Surrogate-model predictions

antiferrodistortive strontium titanium trioxide, Cl_{i}-Be_{Sr} pair by ML-estimated HSE06 => binding energy of the complex (energy released on pairing) for neutral pair from neutral constituents 0.81 eV
β-Si3N4 (space group P63/m), Br on N's site next to Ga on Si's site by estimated HSE06 => binding energy of the complex (energy released on pairing) for Br_{N}²⁻ + Ga_{Si}¹⁻ → (Br_{N}-Ga_{Si})³⁻ -0.66 eV
monoclinic ZrO2 (space group P21/c), Ba on Zr's site next to Si on Zr's site by ML-predicted HSE06 => binding energy of the complex (energy released on pairing) for Ba_{Zr}⁰ + Si_{Zr}⁰ → (Ba_{Zr}-Si_{Zr})⁰ 1.8 eV
h-boron nitride, O_{i}-Be_{B} pair by estimated HSE06 => binding energy of the complex (energy released on pairing) for Be_{B}¹⁻ + O_{i}²⁻ → (Be_{B}-O_{i})³⁻ -0.87 eV